Estimates for ideal, clean interfaces

According to ML-predicted r2SCAN+rVV10, Ni(001) on Ta2B(101) (CuAl2 structure) (remark: this method has passed no lab check, and failed one on pairs that react) has a work of separation (WoS) of 4.96 J m⁻².
According to ML-predicted r2SCAN+rVV10, P-3m1 SiTe2(10-10) on I4/mcm Mo5Si3(110) has a work of interfacial separation of 2.95 J m⁻².
At the ML-predicted r2SCAN+rVV10 level, δ-NbN (100)/tetragonal Zr3Ge (100) shows a work of interfacial separation of 2.7 J m⁻².
According to ML-predicted r2SCAN+rVV10, Pm-3m FeNi3(100) on Pm-3m Ba3SnO(100) has a work of interfacial separation of 2.11 J m⁻².